ML-DFT-r2SCAN predicts that Mg2SiAg6BBr6 in P4/mmm has a formation energy of -0.53 eV per atom.
ML-DFT-r2SCAN predicts that CuGeHf2Ru2Ta2 in P4/mmm has a formation energy of -0.39 eV per atom.
ML-DFT-r2SCAN gives CaY2Mg3 in P4/mmm a formation energy of -0.09 eV per atom.
ML-DFT-r2SCAN predicts that NpO12Rb2Ta3 in Cmm2 has a formation energy of -2.90 eV per atom.